Compound, Space group, Theory, Interband contribution to ε2 at 1 eV
Gd₃WRu₄, "P4/mmm, tetragonal", ML-r2SCAN, 32.7
Yb₂RhZn, "Amm2, orthorhombic", ML-r2SCAN, 41.2
SrCo2As2, I4/mmm, ML-r2SCAN, 18.0
Ba8IrAu2N, Cmmm, ML-r2SCAN, 18.0